These calculated values have been blurred a little, so none is exact

gallium nitride, interstitial Li (Li_i) diffusion, 1+ charge state by approximate DFT-r2SCAN => migration barrier (along [0 0 1]) 1.1 eV
Al [Fm-3m], Si migration by the vacancy mechanism, fcc, on Al's site, paired with a vacancy of Al by approximate DFT-r2SCAN => migration barrier (in all three dimensions) 0.88 eV
hexagonal lanthanum oxide, interstitial Pd (Pd_i) diffusion, 2+ charge state by approximate DFT-r2SCAN => migration barrier (within the (0 0 1) plane) 1.89 eV
zinc-blende boron nitride, interstitial Hf (Hf_i) diffusion, 2+ charge state by approximate DFT-HSE06 => migration barrier (in all three dimensions) 4.06 eV
bulk 2H-molybdenum disulfide, interstitial Pd (Pd_i) diffusion, neutral charge state by approximate DFT-r2SCAN => migration barrier (within the (0 0 1) plane) 0.59 eV
3C-silicon carbide, V_Si-mediated Sn_Si diffusion, 1- charge state, unpaired electrons: 1 by approximate DFT-HSE06 (remark: The final single points moved r2SCAN's barrier by -0.13 eV, so it depends on the k-points, or on which electronic state a run finds; At the lowest form or the saddle a carrier is only weakly bound, and spreads over much of the supercell) => migration barrier (in all three dimensions) 4.53 eV
zinc-blende ZnS, interstitial Zr (Zr_i) diffusion, 2+ charge state by approximate DFT-r2SCAN => migration barrier (in all three dimensions) 1.02 eV
rutile titanium dioxide, interstitial Zr (Zr_i) diffusion, 4+ charge state by approximate DFT-r2SCAN (remark: In r2SCAN a form with the displaced host atom further from the guest, or the host further rearranged, lies up to 0.5 eV below the lowest compact form) => migration barrier (along [0 0 1]) 1.22 eV
Cu2O [Pn-3m], La migration by the interstitial mechanism, cuprite, charge +3 by approximate DFT-HSE06 (remark: The lowest form's or the saddle's largest moves, in the smaller cell and then in HSE06, add up to over 0.8 Å, so HSE06's value is less sure) => migration barrier (in all three dimensions) 0.22 eV
InP [F-43m], Hf migration by the interstitial mechanism, zinc-blende, charge +4 by approximate DFT-HSE06 => migration barrier (in all three dimensions) 2.31 eV
garnet YAG, interstitial As (As_i) diffusion, 3+ charge state by approximate DFT-r2SCAN => migration barrier (along [1 1 1]) 1.03 eV
orthorhombic disilicon dinitride oxide, interstitial W (W_i) diffusion, 2+ charge state, unpaired electrons: 2 by approximate DFT-HSE06 (remark: If the spin changes on the way, to 4 unpaired electrons, the barrier in r2SCAN could be as low as 0.76 eV; If the spin changes on the way, to 4 unpaired electrons, the barrier in HSE06 could be as low as 0.77 eV) => migration barrier (along [0 0 1]) 1 eV
corundum alumina, interstitial Zr (Zr_i) diffusion, 4+ charge state by approximate DFT-r2SCAN (remark: 2 of the search's elastic bands or relaxations gave no result, which could hide a lower path) => migration barrier (in all three dimensions) 4.16 eV
rhombohedral lithium tantalate, V_O-mediated C_O diffusion, neutral charge state by approximate DFT-r2SCAN (remark: The lowest form's or the saddle's largest moves, in the smaller cell and then in HSE06, add up to over 0.8 Å, so HSE06's value is less sure) => migration barrier (within the (0 0 1) plane) 2 eV
Sc2O3 [Ia-3], Ni migration by the interstitial mechanism, bixbyite, charge 0 by approximate DFT-r2SCAN => migration barrier (in all three dimensions) 0.55 eV
aluminum arsenide, interstitial O (O_i) diffusion, 2- charge state by approximate DFT-r2SCAN => migration barrier (in all three dimensions) 2.48 eV